ML-r2SCAN0 gives LuSb3O6 (space group R-3) an electronic permittivity of 4.15.

ML-HSE gives Ba6CoSn2H2Se2O14 (space group P21/c) an electronic permittivity of 3.67.